Within ML-r²SCAN+rVV10, a (202̄5)-oriented NaSi₄ surface (R3̄m) is found to have a work function of 3.93 eV.
the junction between Al₀.₆₂₅Ga₀.₃₇₅P and In₀.₃₇₅Al₀.₆₂₅P grown on Ge(110) was studied in ML-HSE06 + SOC (remark: this method failed a lab check), where its hole barrier from the first layer into the second equals 0.12 eV.
Within ML-r²SCAN+rVV10, amorphous Hf₀.₉₄Al₀.₀₆O₁.₁₇₇N₀.₅₂₉ (remark: a learned potential made the glass) is found to have a formation energy of -3.05 eV/atom.
the VSi₂(112̄1)–Ba(110) interface was studied in ML-r²SCAN+rVV10 (remark: this method failed a lab check), where its work of separation equals 1.74 J/m².
ordered Mo₀.₂₅W₀.₇₅O₃ (Pnma) was studied in ML-DFT (r2SCAN), where its static dielectric constant equals 59.0.
AlPt₂Tb (Pnma) was studied in ML-DFT (r2SCAN), where its shear modulus equals 42.0 GPa.
The (120) surface of Tc2CoRh2 (Cmce) was studied in ML-DFT (r2SCAN), where its work function equals 4.74 eV.
amorphous 90.7SnO₂–9.3Ga₂O₃ (mol%) was studied in ML-DFT (r2SCAN) (remark: a learned potential made the glass), where its static dielectric constant equals 14.3.
Within ML-DFT (r2SCAN), Zn₈Au₂Pt (C2/m) is found to have a shear modulus of 29.6 GPa.
Au₃Ca₆Ge₅ (Cm) was studied in ML-DFT (r2SCAN), where its predicted band gap equals 0.00 eV.
Within ML-hybrid DFT (HSE06), SnPa₂Cs₂Te₆ (C2/m) is found to have a predicted band gap of 1.21 eV.
A pair of Cd_Cs and Cs_Cd antisite defects in Cd₂KCsF₆ (P4/mmm) (charge: 0) was studied in ML-DFT (r2SCAN), where its energy to exchange two nearby atoms equals 2.83 eV.
Within ML-DFT (r2SCAN), ordered Hf₀.₅Ti₀.₅S (P6̄m2) is found to have a shear modulus of 106 GPa.
Within ML-hybrid DFT (HSE06), the (11-23) surface of Zn2Si2As3P (R3) (from the bulk band edges) is found to have an ionization energy of 5.55 eV.
Within ML-r²SCAN with HSE06 band edges, F(O) in PaNa₃O₄ (Fmmm) (remark: further charges may be stable) is found to have a transition level above valence band (+1/0) of 3.86 eV.
Within ML-r²SCAN with HSE06 band edges, Be on Al's site in GaAl2N3 (Cm) (in the growth that favours it most) (remark: further charges may be stable) is found to have a formation energy with Fermi level in mid gap of 1.09 eV.
Within ML-DFT (r2SCAN), a (0001)-oriented Fe₃InV₉Si₂C₄ surface (R3̄m) is found to have a work function of 4.64 eV.
The (101) surface of VNiP2 (Pnma) was studied in ML-DFT (r2SCAN), where its surface energy equals 1.49 J/m2.
Ag in dilute solid solution in face-centered cubic gold was studied in ML-DFT (r2SCAN), where its heat of solution from its element equals -0.20 eV.
NiTe₆O₁₃ (R3̄) was studied in ML-r²SCAN+U (remark: without LO-TO splitting), where its highest zone-center phonon frequency equals 785 cm-1.
Ba₃Ge₃SO₁₄P₂ (P321) was studied in ML-r²SCAN+U and HSE06, where its static dielectric constant equals 9.3.
Within ML-hybrid DFT (HSE06), a (112̄1)-oriented AlGaSeS surface (P6₃mc) (from the bulk band edges) is found to have an ionization energy of 5.89 eV.
Within ML-r²SCAN, averaged at 300 K, over all directions, Ca₅Sb₂O₂ (C2/m) is found to have a mean hole mass of 0.47 mₑ.
EuCO₃F (C2) was studied in ML-DFT (r2SCAN), where its predicted band gap equals 0.15 eV.